Surrogate-model predictions

Task: estimate the ML-estimated r2SCAN+rVV10 result for Im-3m Ta(110) on Fm-3m Rb2O(111) (remark: this method failed a lab check: work of separation).
Answer: work of separation 0.46 J/m²

Q: What does ML-estimated r2SCAN+rVV10 give for Fm-3m TaN(100) on P6/mmm LaGa2(0001)?
A: The work of separation is 1.98 J/m².

Task: estimate the ML-estimated r2SCAN+rVV10 result for NbB$_{2}$(0001) (P6/mmm) grown on Ba$_{2}$NF(01$\bar{1}$2) (R$\bar{3}$m) (remark: this method failed a lab check: work of separation).
Answer: work of separation 0.97 J/m²

Task: estimate the ML-estimated r2SCAN+rVV10 result for ZrIr$_{3}$(100) (Pm$\bar{3}$m) grown on PtGe(001) (Pnma).
Answer: work of separation 4.07 J/m²

Q: What does ML-estimated r2SCAN+rVV10 give for SrWO$_{4}$(112) (I4$_{1}$/a) grown on Li$_{2}$PdO$_{2}$(001) (Immm)?
A: The work of separation is 0.73 J/m².

Q: What does ML-estimated r2SCAN+rVV10 give for ZrGeO$_{4}$(001) (I4$_{1}$/a) grown on CdS(11$\bar{2}$0) (P6$_{3}$mc)?
A: The work of separation is 0.81 J/m².

Q: What does ML-estimated r2SCAN+rVV10 give for K(110)/MoSi$_{2}$(101) (remark: this method has passed no lab check, and failed one on pairs that react)?
A: The work of separation is 1.19 J/m².

Task: estimate the ML-estimated r2SCAN+rVV10 result for HfSi$_{2}$(010) (Cmcm) grown on Cu$_{3}$Ge(001) (Pmmn).
Answer: work of separation 2.95 J/m²

Q: What does ML-estimated r2SCAN+rVV10 give for P63/mmc Hf2S(0001) on C2/m TaAs2(20-1)?
A: The work of separation is 3.96 J/m².

Task: estimate the ML-estimated r2SCAN+rVV10 result for P-6m2 WC(10-10) on Pm-3m LaPd3(100).
Answer: work of separation 3.96 J/m²

Task: estimate the ML-estimated r2SCAN+rVV10 result for Ti$_{3}$AlC$_{2}$(0001) (P6$_{3}$/mmc) grown on Cu$_{2}$GeTe$_{3}$(101) (Imm2).
Answer: work of separation 2.83 J/m²

Q: What does ML-estimated r2SCAN+rVV10 give for MoB$_{2}$(10$\bar{1}$1) (R$\bar{3}$m) grown on WC(10$\bar{1}$0) (P$\bar{6}$m2)?
A: The work of separation is 5.82 J/m².